ML-r2SCAN+rVV10 with HSE06 band edges predicts that Tl(0001) on BaF2(111) (fluorite structure) has a φ_Bn of 3.01 eV.